Surrogate-model predictions

Within ML-r2SCAN+rVV10, Fm-3m NdTe(100) on Pm-3m TiRe(110) is found to have a work of separation per unit area of 2.5 J/m2.